Machine-learning estimates, not calculations

We ran ML-r²SCAN+rVV10 on LaMg3(111) [Fm-3m] deposited on ZrRu(110) [Pm-3m] and found that its work of separation is 2.58 J/m².
When Ti2GaN(0001) [P63/mmc] deposited on YCu5(0001) [P6/mmm] is calculated with ML-r²SCAN+rVV10, the work of separation is 4.58 J/m².
We ran ML-r²SCAN+rVV10 on P-6m2 ZrTe(10-10) on Cmcm ScGe(010) and found that its work of separation is 1.41 J/m².
When NdCd(111) [Pm-3m] deposited on ThNiSn(110) [F-43m] is calculated with ML-r²SCAN+rVV10 (remark: this method failed a lab check: work of separation), the work of separation is 2.14 J/m².
When iron(111) [Im-3m] deposited on potassium tetrachloroplatinate (001) [P4/mmm] is calculated with ML-r²SCAN+rVV10 (remark: this method failed a lab check: work of separation), the work of separation is 0.82 J/m².
We ran ML-r²SCAN+rVV10 on niobium(110) [Im-3m] deposited on Ag5SbS4(010) [Cmc21] (remark: this method failed a lab check: work of separation) and found that its work of separation is 3.02 J/m².
We ran ML-r²SCAN+rVV10 on nickel monoboride (110) [Cmcm] deposited on TbZn(110) [Pm-3m] and found that its work of separation is 3.32 J/m².
We ran ML-r²SCAN+rVV10 on molybdenum mononitride (10-10) [P63mc] deposited on strontium titanate (100) [Pm-3m] (remark: this method failed a lab check: work of separation) and found that its work of separation is 2.32 J/m².
When P63/mmc Co(10-11) on I4/mcm Mo5Si3(110) is calculated with ML-r²SCAN+rVV10, the work of separation is 4.31 J/m².
We ran ML-r²SCAN+rVV10 on AlGa3N4(010) [Cm] [wurtzite (11-20)] deposited on Sr2Sn(100) [Pnma] and found that its work of separation is 1.22 J/m².
We ran ML-r²SCAN+rVV10 on P6/mmm YSi2(10-10) on Pnma LaInO3(100) (remark: this method failed a lab check: work of separation) and found that its work of separation is 1.24 J/m².
We ran ML-r²SCAN+rVV10 on tungsten monoboride (001) [I41/amd] deposited on ZrCoBi(100) [F-43m] (remark: this method failed a lab check: work of separation) and found that its work of separation is 3.13 J/m².
We ran ML-r²SCAN+rVV10 on titanium diboride (10-12) [P6/mmm] deposited on lead zirconate (001) [Pbam] (remark: this method failed a lab check: work of separation) and found that its work of separation is 2.55 J/m².
When Pb(001) on B-ended TiB2(0001) (aluminium diboride structure) is calculated with ML-r²SCAN+rVV10 (remark: this method has passed no lab check, and failed one on pairs that react), the work of separation is 2.04 J/m².
When Pbcm CaNb2O4(100) on F-43m ZnSe(110) is calculated with ML-r²SCAN+rVV10, the work of separation is 0.84 J/m².
When titanium nitride (100) [Fm-3m] deposited on radium(100) [Im-3m] is calculated with ML-r²SCAN+rVV10, the work of separation is 0.67 J/m².
When CoPt(001) [P4/mmm] deposited on FeAl6(100) [Cmcm] is calculated with ML-r²SCAN+rVV10, the work of separation is 4.46 J/m².
When Pt3Si(110) [C2/m] deposited on titanium hydride (101) [I4/mmm] is calculated with ML-r²SCAN+rVV10, the work of separation is 3.07 J/m².
When tantalum nitride (10-11) [P-62m] deposited on potassium selenide (110) [Fm-3m] is calculated with ML-r²SCAN+rVV10 (remark: this method failed a lab check: work of separation), the work of separation is 1.14 J/m².
We ran ML-r²SCAN+rVV10 on Pm-3m LaPb3(100) on P-3m1 La2O2S(0001) (remark: this method failed a lab check: work of separation) and found that its work of separation is 0.87 J/m².
When I-42d AgGaTe2(110) on Pnma PbCl2(101) is calculated with ML-r²SCAN+rVV10, the work of separation is 0.44 J/m².
When Fd-3m TiW(100) [bcc (100)] on Fd-3m Si(111) is calculated with ML-r²SCAN+rVV10 (remark: this method failed a lab check: work of separation), the work of separation is 4.34 J/m².
When ruthenium(10-10) [P63/mmc] deposited on YCuS2(001) [Pnma] is calculated with ML-r²SCAN+rVV10 (remark: this method failed a lab check: work of separation), the work of separation is 1.46 J/m².
When pentatungsten trisilicide (110) [I4/mcm] deposited on sodium bifluoride (01-12) [R-3m] is calculated with ML-r²SCAN+rVV10 (remark: this method failed a lab check: work of separation), the work of separation is 0.96 J/m².
We ran ML-r²SCAN+rVV10 on strontium selenide (100) [Fm-3m] deposited on calcium sulfide (100) [Fm-3m] and found that its work of separation is 0.4 J/m².
When ThGe(100) [Fm-3m] deposited on Nb5Se4(110) [I4/m] is calculated with ML-r²SCAN+rVV10, the work of separation is 1.29 J/m².
We ran ML-r²SCAN+rVV10 on Ru7B3(10-10) [P63mc] deposited on scandium niobate (010) [P2/c] (remark: this method failed a lab check: work of separation) and found that its work of separation is 1.33 J/m².
When P4/mmm NbIr(100) on Pnma Ni2Ge(100) is calculated with ML-r²SCAN+rVV10, the work of separation is 4.53 J/m².
We ran ML-r²SCAN+rVV10 on technetium(10-11) [P63/mmc] deposited on Nb2Se3(10-1) [P21/m] and found that its work of separation is 2.31 J/m².
When Im-3m Cr(110) on Pnnm RuSb2(010) is calculated with ML-r²SCAN+rVV10 (remark: this method failed a lab check: work of separation), the work of separation is 2.57 J/m².
When I4/m Nb4N5(100) on P63/mmc PdTe(10-11) is calculated with ML-r²SCAN+rVV10, the work of separation is 1.79 J/m².
We ran ML-r²SCAN+rVV10 on neodymium oxysulfide (0001) [P-3m1] deposited on RbHoO2(10-14) [R-3m] and found that its work of separation is 0.94 J/m².